Predictions of a model fitted to DFT for materials that may not exist (not calculations).

Formula & Symmetry & Method & Result \\
\hline
Hg$_2$O$_4$S & P2/c & ML-r²SCAN+SOC & spin-splitting coefficient α$_{VB}$ 0.0000 eV Å \\
CoPt$_4$Rh$_3$Si$_4$W$_4$ & I$\bar{4}$m2 & ML-r2SCAN & ρ$_0$ × λ 27.0 ×10⁻¹⁶ Ω m² \\